Q: What does ML-r2SCAN give for lithium niobite (LiNbO2) (space group R3m)?
A: The electronic permittivity by r2SCAN is 8.4.

Task: estimate the ML-r²SCAN+rVV10 with HSE06 band edges result for a Zn vacancy defect in ordered Mg0.5Zn0.5Se (space group Cm) (in the growth that favours it most) (remark: further charges may be stable).
Answer: formation energy with Fermi level in mid gap 1.52 eV

Task: estimate the ML-r²SCAN with HSE06's shift result for glassy Al0.43Hf0.4Si0.1P0.07O1.82 (remark: a learned potential made the glass; this method failed a lab check).
Answer: predicted Tauc gap 5.92 eV

Q: What does ML-r2SCAN give for the interchange of one Nb atom and one Ba atom in barium metaniobate (BaNb2O6) (space group P2_1/c) (charge: 0)?
A: The energy to exchange two nearby atoms is 5.12 eV.